Surrogate-model predictions for materials that may not exist (not simulated directly).

| Crystal | Theory | Remark | Work of separation [J/m²] |
|---|---|---|---|
| interface between Zn(0001) and B-type pentoxide-type Ta2O5(100) | ML-r²SCAN+rVV10 | this method failed a lab check | 0.50 |